Machine-learning estimates, not calculations

compound & symmetry & case & theory & migration barrier [eV] \\
\hline
niobium & - & O–vacancy pair moving on the Nb sublattice & surrogate r²SCAN & 1.02 \\
monoclinic zirconium dioxide & No. 14 & N_i migration, q = +5 & estimated r²SCAN & 1.56 \\
SiC & P63mc & N migration by the vacancy mechanism, 4H, on Si's site, paired with a vacancy of Si, charge -1 & ML-estimated HSE & 6.77 \\
indium phosphide & - & C–vacancy pair moving on the P sublattice, q = 0 & estimated r²SCAN & 2.19 \\